{"formula": "amorphous Zr0.6Ti0.4O1.71N0.19 on GaN", "xc": "ML-r²SCAN with hybrid band edges", "remark": "a learned potential made the glass; this method failed a lab check", "electron barrier [eV]": 0.69}
{"formula": "amorphous In0.7Lu0.3O0.91Sc0.39 on GaN", "xc": "ML-r²SCAN with hybrid band edges", "remark": "a learned potential made the glass; this method failed a lab check", "electron barrier [eV]": -0.28}
{"formula": "a-SnO/WS2 monolayer insulator-semiconductor interface", "xc": "ML-r²SCAN with hybrid band edges", "remark": "a learned potential made the glass; this method failed a lab check", "electron barrier [eV]": 1.14}
{"formula": "a-SiZnO3/Ge insulator-semiconductor interface", "xc": "ML-r²SCAN with hybrid band edges", "remark": "a learned potential made the glass; this method failed a lab check", "electron barrier [eV]": 2.21}